Surrogate-model predictions

With ML-estimated HSE06, we obtain for C on N's site next to Mg on B's site in BN (F-43m) (remark: shallow levels aren't counted) a location of ε(+2/+1) above the valence band edge of 0.39 eV.